Estimates, from a fitted model

Columns: ML-estimated bulk modulus B [GPa]; ML-estimated Young's modulus [GPa]; ML-estimated thermal conductivity [W/(m K)]
W3NO3: 254, 291, 8.3
Na8Fe2O1.75Te5.25: 24.2, 27.0, 1.25
HgSe0.34S0.66: 56, 42.1, 0.77
NbCaC: 96, 127, 17.7
Mn2Pr: 61, 66, 3.48
AgBeN: 119, 151, 7.7
Nb4.07V0.7Te4 (space group I4/m): 76, 104, 1.97
Tl2Ca: 36.9, 47.9, 22.8
Tm6Na3ClO10: 102, 133, 2.09
Be3ScI9: 12.0, 17.3, 1.07
P2Te3: 27.5, 43.6, 1.65
SiB15: 194, 400, 31.2
GdCl: 38.0, 48.4, 2.14
Ti7C8: 240, 465, 47.9
ReBaF9: 24.7, 34.5, 0.97
BeSiSb2: 66, 102, 37.7
Mn2Al: 150, 244, 20.4
V5S2: 188, 234, 4.97
Fe0.84Mn0.16: 139, 204, 33.5
GaHf2NaO6: 164, 212, 3.40
TiIr2B2C: 282, 265, 17.9
ReRb8Br6N2: 15.8, 18.8, 0.68
AlHfTiC (space group P6_3/mmc): 148, 259, 35.1
LaZr4Sb12: 81, 115, 5.7
Mg0.98Fe0.02CO3: 115, 163, 7.9
CdGe5La4Lu2: 69, 107, 2.39
HBiGe2O6: 64, 87, 1.62
Ni2MgH6: 81, 114, 24.5
Ba0.12Sr0.88ZrO3: 153, 222, 3.84
LuLiTe2: 35.4, 54, 1.65
indium arsenate (InAsO4): 88, 116, 10.6
Zn1.7Ni0.3SeO3F2: 76, 93, 1.73